Estimates, from a fitted model

For each compound: ML-estimated static dielectric constant; ML-estimated bulk modulus K [GPa]
ErSTaO<sub>6</sub> is 15.8, 90
Co<sub>3</sub>PO<sub>6</sub> is 8.6, 130
hexagonal Sn<sub>0.25</sub>W<sub>0.75</sub>Se<sub>2</sub> (P6<sub>3</sub>/mmc, hexagonal) is 16.3, 47
La<sub>0.19</sub>Y<sub>1.81</sub>O<sub>3</sub> is 13.0, 150
Fe<sub>2</sub>Ni<sub>2</sub>P<sub>2</sub>H<sub>12</sub>O<sub>15</sub> is 7.2, 64
YbScO<sub>3</sub> is 23.1, 180
La<sub>2</sub>Ti<sub>2</sub>GeO<sub>9</sub> is 31.8, 140
CsTe2Al is 7.6, 13
Cd<sub>2</sub>Si is 22.8, 63
CsCaPO<sub>4</sub> is 8.8, 54
EuPtO3 is 16.2, 190
Pb<sub>0.95</sub>Zn<sub>0.05</sub>CO<sub>3</sub> is 21.6, 57
VHO<sub>3</sub> is 13.2, 34
Mg<sub>5</sub>Co<sub>2</sub>F<sub>14</sub> is 5.6, 100
NbO6TiTm is 25.0, 160
HoGdO<sub>3</sub> is 22.0, 150
Ho2Te2S7 is 14.9, 40
Y<sub>2</sub>SeO<sub>6</sub> is 12.2, 140
Pr<sub>0.4</sub>Ca<sub>0.6</sub>MnO<sub>3</sub> is 26.6, 170
YZrTaO6 is 24.3, 160
SiTePbO6 is 19.9, 120
BaFePSe (P63mc) is 15.6, 50
Ti<sub>0.76</sub>Sn<sub>0.24</sub>PbO<sub>3</sub> is 254, 80
Cu0.7Sr0.3MnO3 is 22.9, 200
Co<sub>2</sub>NiSO<sub>6</sub> is 8.0, 100
CuBi<sub>2</sub>S<sub>4</sub> is 42.6, 46
Co<sub>0.2</sub>Sm<sub>0.8</sub>TiTaO<sub>6</sub> is 37.8, 170
NaInSb<sub>5</sub>IO<sub>9</sub> is 16.0, 37
Sr<sub>4</sub>NdB<sub>3</sub>O<sub>10</sub> is 11.0, 90
Cs<sub>3</sub>Gd<sub>2</sub>Br<sub>9</sub> is 7.4, 15
HoSeO<sub>4</sub> is 9.9, 110
Tb<sub>4</sub>GdTi<sub>5</sub>PO<sub>20</sub> is 26.9, 170